# Predictions of a model fitted to DFT for possibly hypothetical materials (not first-principles results)

Formula, Symmetry, System, Functional, Result
Mg3BaO4, P21, -, ML-r2SCAN meta-GGA, mean lattice thermal conductivity with one isotope of each element at 300 K by the Boltzmann equation in r2SCAN 3.8 W/(m K)
CeY2O5, Pnma, T/K = 300, ML-r2SCAN meta-GGA, isotopically pure lattice thermal conductivity 5.1 W/(m K)
Mo6BiY35O72, P1, -, ML-r2SCAN meta-GGA, mean lattice thermal conductivity with one isotope of each element at 300 K by the Boltzmann equation in r2SCAN 2.79 W/(m K)
ZnAlMg3GeN5, P-1, temperature: 300, ML-r2SCAN meta-GGA, mean lattice thermal conductivity with one isotope of each element at 300 K by the Boltzmann equation in r2SCAN 20.5 W/(m K)